Machine-learning estimates for possibly hypothetical materials (not simulated directly):

compound & theory & valence band lineup (Rb2O measured from MgPSe3) [eV] \\
\hline
cubic Rb2O (100)/rhombohedral MgPSe3 (0001) interface & ML-r2SCAN+rVV10 with HSE06 band edges & 1.72 \\